Estimates, from a fitted model

Columns: ML-estimated highest phonon frequency ω_max [cm-1]; ML-estimated elastic modulus [GPa]
SmAl3(FeSe3)4: 360 61
intermetallic Ca3.7Tm0.3Bi3: 200 53
Cd2ZnO3: 500 100
ErAsS4: 440 49.9
Li2ReH9: 2000 38.7
zinc magnesium chromium oxide (Zn2MgCrO6): 870 107
Cs2NaCd(BaPt)6: 180 34.7
La5Ge2B6Ru8: 670 149